According to ML-r2SCAN+rVV10 with HSE06 band edges, ML MoSe2/TiS2 (remark: this method failed a lab check) has a φ_Bn of 1.73 eV. At the ML-r2SCAN+rVV10 with HSE06 band edges level, ML ZrS2/Ag (110) (remark: this method failed a lab check) shows a φ_Bn of 0.29 eV. According to ML-r2SCAN+rVV10 with HSE06 band edges, ML MoTe2/Hf (10-10) (remark: this method failed a lab check) has a φ_Bn of 0.73 eV. At the ML-r2SCAN+rVV10 with HSE06 band edges level, monolayer TiS3 on ZrC(100) (remark: this method failed a lab check) shows a φ_Bn of 0.17 eV. According to ML-r2SCAN+rVV10 with HSE06 band edges, ML InSe/Sb (01-12) (remark: this method failed a lab check) has a φ_Bn of 0.28 eV. At the ML-r2SCAN+rVV10 with HSE06 band edges level, ML h-BN/IrTe2 (remark: this method failed a lab check) shows a φ_Bn of 3.79 eV. At the ML-r2SCAN+rVV10 with HSE06 band edges level, monolayer Bi2Te3 on In(001) (remark: this method failed a lab check) shows a φ_Bn of -0.75 eV. At the ML-r2SCAN+rVV10 with HSE06 band edges level, ML PtSe2/Re (10-10) (remark: this method failed a lab check) shows a φ_Bn of 1.52 eV. According to ML-r2SCAN+rVV10 with HSE06 band edges, ML GaS/Hf (0001) (remark: this method failed a lab check) has a φ_Bn of 1.67 eV. At the ML-r2SCAN+rVV10 with HSE06 band edges level, ML HfS2/Co (0001) (remark: this method failed a lab check) shows a φ_Bn of 0.30 eV. According to ML-r2SCAN+rVV10 with HSE06 band edges, ML PdS2/Au (100) (remark: this method failed a lab check) has a φ_Bn of 0.56 eV. At the ML-r2SCAN+rVV10 with HSE06 band edges level, ML SnSe/Ir (111) (remark: this method failed a lab check) shows a φ_Bn of 0.77 eV. According to ML-r2SCAN+rVV10 with HSE06 band edges, ML α-In2Se3 (tetrahedral In down)/IrO2 (110) (remark: this method failed a lab check) has a φ_Bn of 0.74 eV. At the ML-r2SCAN+rVV10 with HSE06 band edges level, ML ZrS3/Tl (10-10) (remark: this method failed a lab check) shows a φ_Bn of 0.05 eV. At the ML-r2SCAN+rVV10 with HSE06 band edges level, ML ZrS3/1T-TaS2 (remark: this method failed a lab check) shows a φ_Bn of 0.64 eV. According to ML-r2SCAN+rVV10 with HSE06 band edges, ML HfSe2/Cu (110) (remark: this method failed a lab check) has a φ_Bn of 0.18 eV. At the ML-r2SCAN+rVV10 with HSE06 band edges level, ML ZrS2/Cd (10-10) (remark: this method failed a lab check) shows a φ_Bn of 0.29 eV. According to ML-r2SCAN+rVV10 with HSE06 band edges, ML BiOBr/Cd (10-10) (remark: this method failed a lab check) has a φ_Bn of -0.39 eV. According to ML-r2SCAN+rVV10 with HSE06 band edges, ML ZrS2/Sb (01-12) (remark: this method failed a lab check) has a φ_Bn of 0.27 eV. At the ML-r2SCAN+rVV10 with HSE06 band edges level, ML MoSSe (Se side down)/PdBi2 (remark: this method failed a lab check) shows a φ_Bn of 0.51 eV. According to ML-r2SCAN+rVV10 with HSE06 band edges, ML WSSe (S side down)/TiC (100) (remark: this method failed a lab check) has a φ_Bn of 0.58 eV. According to ML-r2SCAN+rVV10 with HSE06 band edges, monolayer WSSe (Se side down) on Ag(100) (remark: this method failed a lab check) has a φ_Bn of 0.76 eV. At the ML-r2SCAN+rVV10 with HSE06 band edges level, monolayer PbI2 on ZrSiSe (remark: this method failed a lab check) shows a φ_Bn of 0.70 eV. According to ML-r2SCAN+rVV10 with HSE06 band edges, monolayer PtS2 on Sn(101) (remark: this method failed a lab check) has a φ_Bn of 0.78 eV.